Machine-learning estimates, not calculations

{"formula": "MnIr(112)/Ir(110) interface", "xc": "ML-estimated r²SCAN+rVV10", "interface separation energy [J/m^2]": 6.13}
{"formula": "F-43m CuBr(110) on P63mc CdS(11-20)", "xc": "ML-estimated r²SCAN+rVV10", "interface separation energy [J/m^2]": 0.34}
{"formula": "Fm-3m ScSb(100) on Fm-3m LaS(100)", "xc": "ML-estimated r²SCAN+rVV10", "interface separation energy [J/m^2]": 1.48}
{"formula": "TaN(10-10) (P-6m2)/IrP3(100) interface", "xc": "ML-estimated r²SCAN+rVV10", "remark": "this method failed a lab check: work of separation", "interface separation energy [J/m^2]": 0.75}
{"formula": "V3B4(110)/Pd3Sn(100) interface", "xc": "ML-estimated r²SCAN+rVV10", "interface separation energy [J/m^2]": 3.78}
{"formula": "ZrGe(010)/CuAu(101) interface", "xc": "ML-estimated r²SCAN+rVV10", "interface separation energy [J/m^2]": 2.54}
{"formula": "P4mm BaTiO3(100) on F-43m TiNiSn(110)", "xc": "ML-estimated r²SCAN+rVV10", "interface separation energy [J/m^2]": 1.93}
{"formula": "HfGe2(021)/NaN3(11-20) interface", "xc": "ML-estimated r²SCAN+rVV10", "remark": "this method failed a lab check: work of separation", "interface separation energy [J/m^2]": 0.4}
{"formula": "Fm-3m Ir(111) on Fm-3m BaS(100)", "xc": "ML-estimated r²SCAN+rVV10", "remark": "this method failed a lab check: work of separation", "interface separation energy [J/m^2]": 1.42}
{"formula": "Ta2AlC(0001)/Sc2C(0001) interface", "xc": "ML-estimated r²SCAN+rVV10", "interface separation energy [J/m^2]": 3.9}
{"formula": "KF(100)/GaS(0001) interface", "xc": "ML-estimated r²SCAN+rVV10", "interface separation energy [J/m^2]": 0.2}
{"formula": "TiAl3(001)/polar orthorhombic ZrO2(100) interface", "xc": "ML-estimated r²SCAN+rVV10", "remark": "this method failed a lab check: work of separation", "interface separation energy [J/m^2]": 1.75}
{"formula": "ZrGe(001)/Hf5Al3N(0001) interface", "xc": "ML-estimated r²SCAN+rVV10", "interface separation energy [J/m^2]": 3.23}
{"formula": "ZrNi3(0001)/Pt2Si(101) interface", "xc": "ML-estimated r²SCAN+rVV10", "interface separation energy [J/m^2]": 3.46}
{"formula": "Tc(0001)/TeO3(01-12) interface", "xc": "ML-estimated r²SCAN+rVV10", "remark": "this method failed a lab check: work of separation", "interface separation energy [J/m^2]": 4.86}
{"formula": "TiSb2(110)/rhombohedral MoS2(0001) interface", "xc": "ML-estimated r²SCAN+rVV10", "remark": "this method failed a lab check: work of separation", "interface separation energy [J/m^2]": 0.44}
{"formula": "FeRh(110)/cubic CsPbBr3(100) interface", "xc": "ML-estimated r²SCAN+rVV10", "remark": "this method failed a lab check: work of separation", "interface separation energy [J/m^2]": 1.16}
{"formula": "TiGa3(101)/AgScSe2(10-12) interface", "xc": "ML-estimated r²SCAN+rVV10", "remark": "this method failed a lab check: work of separation", "interface separation energy [J/m^2]": 1.39}
{"formula": "W-terminated WC(0001)/AgMg(110) interface", "xc": "ML-estimated r²SCAN+rVV10", "remark": "this method has passed no lab check, and failed one on pairs that react", "work of interfacial separation per unit area [J/m^2]": 3.14}
{"formula": "NiSb(10-10)/Hf5Si3(0001) interface", "xc": "ML-estimated r²SCAN+rVV10", "interface separation energy [J/m^2]": 2.77}
{"formula": "hexagonal ZnS(0001)A [4H polytype]/trigonal La2O3(0001) interface", "xc": "ML-estimated r²SCAN+rVV10", "interface separation energy [J/m^2]": 1.07}
{"formula": "P6/mmm HfB2(10-11) on P4/mmm CuAu(101)", "xc": "ML-estimated r²SCAN+rVV10", "interface separation energy [J/m^2]": 2.93}
{"formula": "TiB2(0001)/HoTe(100) interface", "xc": "ML-estimated r²SCAN+rVV10", "interface separation energy [J/m^2]": 2.62}
{"formula": "Sn-terminated Zr2SnC(0001)/Ir(111) interface", "xc": "ML-estimated r²SCAN+rVV10", "remark": "this method has passed no lab check, and failed one on pairs that react", "work of interfacial separation per unit area [J/m^2]": 3.81}
{"formula": "P6/mmm VB2(10-11) on Pm-3m NbRh3(110)", "xc": "ML-estimated r²SCAN+rVV10", "interface separation energy [J/m^2]": 4.19}
{"formula": "N-terminated Ta2N(0001)/Al3Sc(111) interface", "xc": "ML-estimated r²SCAN+rVV10", "remark": "this method has passed no lab check, and failed one on pairs that react", "work of interfacial separation per unit area [J/m^2]": 3.08}
{"formula": "Pb(111)/K2PdCl6(111) interface", "xc": "ML-estimated r²SCAN+rVV10", "remark": "this method failed a lab check: work of separation", "interface separation energy [J/m^2]": 0.72}
{"formula": "LaCuO3(11-20)/RbYS2(10-11) interface", "xc": "ML-estimated r²SCAN+rVV10", "remark": "this method failed a lab check: work of separation", "interface separation energy [J/m^2]": 0.6}
{"formula": "PtSb(10-11)/YPo(100) interface", "xc": "ML-estimated r²SCAN+rVV10", "interface separation energy [J/m^2]": 1.97}
{"formula": "Sb2Se3(100)/LiBr(100) interface", "xc": "ML-estimated r²SCAN+rVV10", "interface separation energy [J/m^2]": 0.23}
{"formula": "SrCO3(001)/K3As(10-10) interface", "xc": "ML-estimated r²SCAN+rVV10", "interface separation energy [J/m^2]": 0.54}
{"formula": "CaTiO3(010)/Ge(110) interface", "xc": "ML-estimated r²SCAN+rVV10", "interface separation energy [J/m^2]": 0.85}